A fitted model's guesses

| formula | symmetry | method | reflectance at the dip [%] |
|---|---|---|---|
| CuAgSn4 | P4/mmm | ML-r2SCAN | 71.0 |
| Ca12Al2Zn3In3 | P3m1 | ML-r2SCAN | 53.1 |
| IrPt5 | Pmma | ML-r2SCAN | 70.1 |
| Zr3TiS2Se2 | P3m1 | ML-r2SCAN | 41.2 |
| Hf4Ag3Ge2As3 | Cm | ML-r2SCAN | 43.6 |
| ScPd2Cu | Fm-3m | ML-r2SCAN | 40.2 |
| Sc2Pt3CuP4 | P-4m2 | ML-r2SCAN | 45.0 |
| Y5IrBi4 | I4/mmm | ML-r2SCAN+rVV10 | 38.3 |
| Os3In2Se2 | R-3m | ML-r2SCAN | 39.2 |
| Gd2RuB6 | Pbam | ML-r2SCAN | 42.8 |
| Ca3TaN | Pm-3m | ML-r2SCAN | 34.2 |
| GaHf3Ni2 | Pmc21 | ML-r2SCAN | 45.7 |